CaMg2Fe6O12 (R3c, no. 161) was studied in ML-r²SCAN+U, where its direction-averaged coefficient of linear thermal expansion (CLTE) at room temperature equals 7.9 ppm/°C.

Within ML-DFT-r2SCAN, In17Al18BiP36 (Pm, no. 6) is found to have a static k value of 12.4.

A neutral Ag vacancy (VAg) in MoAg (Pmma, no. 51) (Ag-rich) was studied in ML-DFT-r2SCAN, where its formation energy E_f equals 1.08 eV.

Ca3Al2O5F2 (I4/mmm, no. 139) was studied in ML-DFT-HSE06, where its predicted band gap Eg equals 5.87 eV.

Within ML-DFT-r2SCAN, Ba3Al4Ir2Rh2 (Pmmm, no. 47) is found to have a modulus of rigidity (G) of 27.7 GPa.

Rb3AuO(110) on top of Ba2PCl(0001) was studied in ML-r²SCAN+rVV10 (remark: this method failed a lab check), where its work of separation equals 0.30 J m-2.

Be3P2S8 (Cm) (at 300 K) was studied in ML-DFT-r2SCAN, where its lattice thermal conductivity without isotope scattering equals 10.1 W m⁻¹ K⁻¹.

Within an ML model of a dielectric-dependent hybrid with spin–orbit coupling, the PbTi0.25Sn0.75O3/SrSnO3 interface, pseudomorphic on LaGaO3(001) (remark: this method failed a lab check) is found to have a conduction-band edge of SrSnO3 above that of PbSn0.75Ti0.25O3 of 0.02 eV.

Within ML-DFT-r2SCAN, the (010) surface of Rb2GaSi6Ge2Au3 (P1) (from the bulk band edges) is found to have an ionization potential (IP) of 3.69 eV.

TlAgSbBr5 (C2/c) was studied in ML-r²SCAN+rVV10, where its bulk modulus B equals 17.9 GPa.

Within ML-r²SCAN+U+rVV10, the (001) surface of Mg3NiO4 (P4/mmm) is found to have an ionization potential (IP) of 5.01 eV.

antimonene monolayer contacted by Pt(100) was studied in ML-r²SCAN+rVV10 with HSE06 band edges (remark: this method failed a lab check), where its φBn equals 0.99 eV.